# Properties predicted by machine learning for possibly hypothetical materials (not first-principles results)

formula	symmetry	case	method	remark	result
Lu15ScO16Se8	Cm	O vacancy	ML-r2SCAN with HSE06 band edges	further charges may be stable	donor level (+/0) above E_v 2.05 eV
KLuTe₂	R3̄m	-	ML-r2SCAN+rVV10	-	hole effective mass 0.48 m0
AlN (0001̄) contacted by Pd₂As	-	-	ML-r2SCAN with HSE06 band edges	this method failed a lab check	n-type SBH 3.70 eV
a-Se-Ge-Si (28 at.% Ge and 27 at.% Si, balance Se)	-	-	ML-HSE06	a learned potential made the glass	estimated band gap (tail states excluded) 1.94 eV
W₈VAl	Amm2	-	ML-r2SCAN	-	shear modulus G 136 GPa
PtTe–SnSe₂ monolayer interface	-	-	ML-r2SCAN+rVV10	-	unrelaxed work of separation W_sep 0.31 J/m2
SiB3	Imma	(110) surface, from the bulk band edges	ML-r2SCAN	-	ionisation energy 5.05 eV
GaAs/Al₀.₅₆₂₅Ga₀.₄₃₇₅As₀.₈₁₂₅P₀.₁₈₇₅ heterojunction, strained to GaAs (001)	-	-	ML-HSE06 + SOC	this method failed a lab check	hole barrier from GaAs into Al₀.₅₆₂₅Ga₀.₄₃₇₅As₀.₈₁₂₅P₀.₁₈₇₅ 0.40 eV
TlTeO₃	P2₁/c	-	ML-r2SCAN	-	hole effective mass 2.56 m0
GaAs0.4375P0.4375Sb0.125/AlAs on AlAs(001)	-	-	ML-HSE06 + SOC	this method failed a lab check	hole barrier from GaAs₀.₄₃₇₅P₀.₄₃₇₅Sb₀.₁₂₅ into AlAs 0.63 eV
V (110) on V-terminated V₂AlC (0001) (211 MAX type)	-	-	ML-r2SCAN+rVV10	this method failed a lab check	W_sep 5.47 J/m2
Ga₆Cu₉Ru₄Pt₆F₅	P4/mmm	-	ML-r2SCAN	-	free-carrier plasma frequency 3.22 eV
amorphous As55Se45	-	-	ML-r2SCAN+D3	a learned potential made the glass	energy of formation per atom 0.02 eV/atom
Ni₃Pd	P6₃/mmc	palladium–nickel anti-site defect pair, charge: 0	ML-r2SCAN	-	ΔE for site exchange of a nearby atom pair 0.09 eV
Bi₃PtO₇	C222₁	(501)-oriented surface	ML-r2SCAN+rVV10	-	surface energy 0.81 J/m2
ZnGa₂O₄	Fd3̄m	(100)-oriented surface	ML-r2SCAN+U+rVV10	-	surface energy 1.68 J/m2
Zr₆SnSi₂	P4/ncc	(001)-oriented surface	ML-RPBE	-	OH adsorption energy using the revised PBE functional of Hammer, Hansen and Nørskov -2.08 eV
Ce₂N₂S	P3̄m1	-	ML-r2SCAN+rVV10	-	Tr(κ_L)/3 of the isotopically pure material at room temperature (BTE, r2SCAN functional) 16.0 W/m·K
Zn₂ScSbN₄	Pm	-	ML-r2SCAN	-	hole effective mass 1.16 m0
Fe₂Ag₂GaTe	P6̄	-	ML-r2SCAN	-	bulk elastic modulus 77 GPa
HfNi₆Bi	Fm3̄m	-	ML-r2SCAN	-	bulk elastic modulus 175 GPa
MnGe2I6	P-31m	-	ML-r2SCAN+rVV10	-	electron effective mass 0.55 m0
a-As-Ge-Se (26 at.% Ge and 24 at.% Se, balance As)	-	-	ML-r2SCAN with HSE06's shift	a learned potential made the glass; this method failed a lab check	estimated Tauc gap 0.84 eV
K (110) on Li-terminated LiAlO₂ (101) (γ-LiAlO2 type)	-	-	ML-r2SCAN+rVV10	this method failed a lab check	W_sep 0.38 J/m2